the hexagonal CuTe<sub>2</sub>Tm(20-23) surface in P-6m2 was studied in ML-RPBE, where its DFT (RPBE) adsorption energy for S* equals -0.3 eV.
Within ML-r²SCAN, the (11-20) surface of CaRh6Ge4 in P-6m2 is found to have a chlorine adsorption energy calculated with the r²SCAN functional of -1.9 eV.
Within ML-RPBE, the orthorhombic Bi<sub>4</sub>Pd<sub>8</sub>S(102) surface in Pmm2 is found to have an OH adsorption energy (RPBE) of 0.5 eV.
Within ML-RPBE, the (11-20) surface of Pr3Zr4Ti2Bi9P3 in P3m1 is found to have a DFT (RPBE) adsorption energy for S* of -2.0 eV.
The (21-30) surface of Al6Zn2Cu3AgOs4 in P6/mmm was studied in an ML model of the study of adsorption in HSE06+D4 (starting from r²SCAN's structures), where its adsorption energy ΔE_H calculated with HSE06+D4 equals -0.9 eV.
Within an ML model of the study of adsorption in HSE06 (starting from r²SCAN's structures), the (100) surface of BaNi3Sb2 in C2/m is found to have an E<sub>ads</sub>(H) from HSE06 of -0.4 eV.
Within an ML model of the study of adsorption in HSE06+D4 (starting from r²SCAN+rVV10's structures), the trigonal Fe<sub>2</sub>Mn(01-12) surface in P-3m1 is found to have an adsorption energy ΔE_S calculated with HSE06+D4 of -2.7 eV.
Within ML-RPBE, the monoclinic GeIn<sub>2</sub>MgN<sub>4</sub>(010) surface in Pc is found to have a DFT (RPBE) adsorption energy for Cl* of -0.6 eV.